Al2 La2 O7 Sr1 (I4/mmm), nitrogen dopant on an oxygen site; ML-r2SCAN with HSE06 band edges (remark: further charges may be stable); acceptor ionization energy (0/1-): 1.9 eV
Al9Ga5As2P12 (P-43m), Co on Ga's site; ML-r2SCAN with HSE06 band edges (remark: further charges may be stable); (1+/0) defect level above the top of the valence band: 0.2 eV